Compound	Space group	Case	Theory	Remark	Result
cubic Mn	No. 217	dilute-limit Zn incorporation	ML-r2SCAN	-	enthalpy of solution from the pure element -0.31 eV
amorphous Sb21Mg9S63Te7	-	-	ML-r2SCAN+D3	a learned potential made the glass	estimated gap without tail states 1.42 eV
tetragonal Cs2CaH2Cl2(001) surface	No. 139	from the bulk band edges	ML-HSE06	-	VBM depth below vacuum 5.11 eV
orthorhombic RbTlTe	No. 62	Rb_Tl defect, in the growth limit that most favours this defect	ML-r2SCAN+rVV10 with HSE06 band edges	further charges may be stable	E_form (E_F at midgap) 0.21 eV
hexagonal Y3Zr2Sn3(21-30) surface	No. 193	-	an ML model of the study of adsorption in HSE06 (starting from r2SCAN's structures)	-	adsorption energy E_ads of CO calculated with the HSE06 hybrid functional -2.93 eV
Ba2RuH6	Fm-3m	-	ML-r2SCAN	-	hole effective mass 16.2 m_0
GaP(110)/AgInS2(110) interface, fit 2	-	-	ML-r2SCAN+rVV10	this method failed a lab check	work of separation 1.26 J/m²
BaHfMoO6	P312	-	ML-r2SCAN	-	enthalpy of formation -2.96 eV atom⁻¹
amorphous C33N29Hf21H17 at 2.897 g/cm³	-	-	ML-r2SCAN+rVV10	a learned potential made the glass	formation energy per atom -0.52 eV atom⁻¹
NiAl(BO3)F2	P-62c	Al vacancy	ML-r2SCAN with HSE06 band edges	further charges may be stable	(0/-1) level relative to the valence band maximum 1.77 eV
PbTiO3/PbZr0.75Sn0.25O3, strained to SrZr0.25Ti0.75O3 (001)	-	-	an ML model of a dielectric-dependent hybrid with spin–orbit coupling	this method failed a lab check	barrier height for electrons going from the first layer to the second layer 0.58 eV
orthorhombic Y2Ni2Pt	No. 71	v_Y^× defect, in the yttrium-rich limit	ML-r2SCAN	-	E_f 3.02 eV
tetragonal AcOBr	No. 129	-	ML-r2SCAN+rVV10	-	estimated band gap 4.64 eV
crystalline WC on amorphous HfSiO4	-	-	ML-r2SCAN	a learned potential made the glass	work per unit area to separate the interface without relaxation 0.84 J/m²
monoclinic LaGa2SnTe7P	No. 4	-	ML-r2SCAN+rVV10	-	hole effective mass 0.77 m_0
hexagonal AlO	No. 194	at a temperature of 300 K	ML-r2SCAN+rVV10	-	κ_L (isotopically pure) 71 W/(m K)